Predictions of a model fitted to DFT for known or invented materials (not calculations)

orthorhombic BiSbS₃ (Pnma) by ML-r2SCAN+rVV10 => me* 0.40 m₀
tetragonal VMnMg₃₀O₃₂ (P4/mmm) by ML-r2SCAN+U => me* 0.38 m₀
MgPtMoO6 (P6322) by ML-r²SCAN => me* 1.95 m₀
tetragonal GeWO₅ (P4/n) by ML-r2SCAN+rVV10 => me* 1.28 m₀
TlAgMnO2 (R3) by ML-r²SCAN => me* 0.58 m₀
tetragonal Ca₂H₂Te (I4/mmm) by ML-r²SCAN => me* 0.54 m₀
monoclinic C₈Li₁₄N₂O₉Sr (C2/c) by ML-r2SCAN+rVV10 => me* 3.2 m₀
rhombohedral Ag₂GeTe₃O₁₂ (R3̄m) by ML-r²SCAN => me* 0.30 m₀
Cd5Zr2Ti3O15 (Pmm2) by ML-r²SCAN => me* 0.65 m₀
triclinic Tl₂TmGdI₄O₁₆ (P1̄) by ML-r²SCAN => me* 1.25 m₀
orthorhombic NbYSrBaO₆ (P222) by ML-r²SCAN => me* 0.92 m₀
Ag2Hg2SiSeS4 (P21) by ML-r²SCAN => me* 0.175 m₀
triclinic FeTeSeO₅ (P1̄) by ML-r2SCAN+U => me* 2.10 m₀
orthorhombic CaTeS₃ (Pnma) by ML-r2SCAN+rVV10 => me* 0.73 m₀
monoclinic CoSrO₃ (C2/m) by ML-r²SCAN => me* 9.3 m₀
C6H14Cl4N4 (Pnnm) by ML-r2SCAN+rVV10 => me* 5.0 m₀